# Machine-learning estimates for materials that may not exist (not calculations)

Formula & Space group & Theory & N(E$_F$) [per eV per atom] \\
\hline
zirconium zinc antimonide (ZrZnSb) & Pnma & ML-r2SCAN meta-GGA & 0.420 \\